Estimates for ideal, clean interfaces

{"formula": "P-3m1 TiSe2(0001) on Cmcm TiSi2(010)", "xc": "ML-estimated r²SCAN+rVV10", "work of separation [J/m²]": 1.56}
{"formula": "hexagonal Co(0001)/Ta(100) interface", "xc": "ML-estimated r²SCAN+rVV10", "work of separation [J/m²]": 4.26}
{"formula": "Sr(001)/SrMoO₄(001) interface", "xc": "ML-estimated r²SCAN+rVV10", "remark": "this method failed a lab check: a work of adhesion's change between two substrates", "work of separation [J/m²]": 0.81}
{"formula": "PdAs₂(111)/Sb₂Te(0001) interface", "xc": "ML-estimated r²SCAN+rVV10", "work of separation [J/m²]": 1.04}
{"formula": "Al₃Sc(111)/B-terminated MgB₂(0001) interface", "xc": "ML-estimated r²SCAN+rVV10", "remark": "this method has passed no lab check, and failed one on pairs that react", "work of separation [J/m²]": 4.12}
{"formula": "NiSi₂(110)/Ti₃SiC₂(0001) interface", "xc": "ML-estimated r²SCAN+rVV10", "work of separation [J/m²]": 4.32}
{"formula": "TiRu(110)/NiB(111) interface", "xc": "ML-estimated r²SCAN+rVV10", "work of separation [J/m²]": 4.49}
{"formula": "Cu(100)/Bi₂O₂Te(112) interface", "xc": "ML-estimated r²SCAN+rVV10", "remark": "this method failed a lab check: work of separation", "work of separation [J/m²]": 1.26}
{"formula": "In(101)/CaO(110) interface", "xc": "ML-estimated r²SCAN+rVV10", "remark": "this method failed a lab check: a work of adhesion's change between two substrates", "work of separation [J/m²]": 1.21}
{"formula": "Pm-3m ScAl3(110) on Imm2 Cu2GeTe3(010)", "xc": "ML-estimated r²SCAN+rVV10", "work of separation [J/m²]": 1.59}
{"formula": "Ir₂Si(001)/Ta₂C(10-10) interface", "xc": "ML-estimated r²SCAN+rVV10", "work of separation [J/m²]": 5.48}
{"formula": "Fe(110)/ZrSi(210) interface", "xc": "ML-estimated r²SCAN+rVV10", "remark": "this method has passed no lab check, and failed one on pairs that react", "work of separation [J/m²]": 3.66}
{"formula": "GaP(100)/cubic ZnS(110) interface", "xc": "ML-estimated r²SCAN+rVV10", "work of separation [J/m²]": 0.69}
{"formula": "OsSb₂(010)/cubic C(111) interface", "xc": "ML-estimated r²SCAN+rVV10", "work of separation [J/m²]": 3.3}
{"formula": "Y₂C(0001)/CoSi(111) interface", "xc": "ML-estimated r²SCAN+rVV10", "work of separation [J/m²]": 3.78}
{"formula": "LaPd₃(110)/MoP(10-10) interface", "xc": "ML-estimated r²SCAN+rVV10", "work of separation [J/m²]": 3}
{"formula": "P63/mmc Mg(10-10) on Pm-3m TiRe(100)", "xc": "ML-estimated r²SCAN+rVV10", "work of separation [J/m²]": 3.48}
{"formula": "Ti₆O(10-10)/tetragonal MoO₂(001) interface", "xc": "ML-estimated r²SCAN+rVV10", "work of separation [J/m²]": 4.73}
{"formula": "GeSe(001)/KCl(110) interface", "xc": "ML-estimated r²SCAN+rVV10", "work of separation [J/m²]": 0.2}
{"formula": "hexagonal ZnS(10-10) [4H polytype]/ε-GaSe(0001) interface", "xc": "ML-estimated r²SCAN+rVV10", "work of separation [J/m²]": 0.27}
{"formula": "Sb₂Te(0001)/Os(0001) interface", "xc": "ML-estimated r²SCAN+rVV10", "work of separation [J/m²]": 2.02}
{"formula": "NbAu₂(10-11)/NaCl(100) interface", "xc": "ML-estimated r²SCAN+rVV10", "remark": "this method failed a lab check: work of separation", "work of separation [J/m²]": 0.56}
{"formula": "ZrAl₃(001)/MgH₂(100) interface", "xc": "ML-estimated r²SCAN+rVV10", "remark": "this method failed a lab check: work of separation", "work of separation [J/m²]": 1.02}
{"formula": "P63mc GaN(0001)A on P-3m1 HfS2(0001)", "xc": "ML-estimated r²SCAN+rVV10", "work of separation [J/m²]": 1.22}
{"formula": "Cu₂GeTe₃(101)/SrMg₂Bi₂(0001) interface", "xc": "ML-estimated r²SCAN+rVV10", "remark": "this method failed a lab check: work of separation", "work of separation [J/m²]": 0.71}
{"formula": "NdTe(100)/Ag₂SiO₃(001) interface", "xc": "ML-estimated r²SCAN+rVV10", "remark": "this method failed a lab check: work of separation", "work of separation [J/m²]": 1.87}
{"formula": "P-3m1 TiSe2(0001) on P-3m1 Sc2C(10-10)", "xc": "ML-estimated r²SCAN+rVV10", "work of separation [J/m²]": 1.93}
{"formula": "LaMg₃(110)/TaRu(101) interface", "xc": "ML-estimated r²SCAN+rVV10", "work of separation [J/m²]": 2.89}
{"formula": "ZrN(100)/HgIn(11-20) interface", "xc": "ML-estimated r²SCAN+rVV10", "work of separation [J/m²]": 1.31}
{"formula": "Au(111)/SnO₂(100) interface", "xc": "ML-estimated r²SCAN+rVV10", "remark": "this method failed a lab check: a work of adhesion's change between two substrates", "work of separation [J/m²]": 0.78}
{"formula": "CoAl(110)/IrO₂(101) interface", "xc": "ML-estimated r²SCAN+rVV10", "work of separation [J/m²]": 3.44}
{"formula": "P4/mmm TiAlN2(110) [rock salt (100)] on R32 Ni3Se2(01-12)", "xc": "ML-estimated r²SCAN+rVV10", "work of separation [J/m²]": 0.85}